Machine-learning estimates, not calculations

compound & method & remark & work of separation [J/m²] \\
\hline
P4/nmm TmOI(001) on a F-43m GaP(100) substrate & surrogate r²SCAN+rVV10 & - & 0.36 \\
R-3m Ca$_2$AsI(0001) on an Immm Li$_2$PdO$_2$(001) substrate & surrogate r²SCAN+rVV10 & - & 0.19 \\
P4$_2$/n Nb$_3$Si(100) on a P4/mmm MnGa(001) substrate & surrogate r²SCAN+rVV10 & - & 3.92 \\
P-3m1 Ag2F(01-11) on R-3 CrGeTe3(0001) & surrogate r²SCAN+rVV10 & this method failed a lab check: work of separation & 0.58 \\
Fm-3m RbCl(100) on a F-43m YPtSb(100) substrate & surrogate r²SCAN+rVV10 & - & 0.66 \\
P-6m2 NbN(10-11) on P-3m1 PtTe2(0001) & surrogate r²SCAN+rVV10 & - & 1.94 \\
P-4m2 InGaAs$_2$(100) [zincblende (110)] on an I4/mmm Bi$_2$O$_2$Se(103) substrate & surrogate r²SCAN+rVV10 & - & 0.84 \\
I-42d CuAlTe$_2$(103) on a P-3m1 CaMg$_2$N$_2$(0001) substrate & surrogate r²SCAN+rVV10 & - & 0.62 \\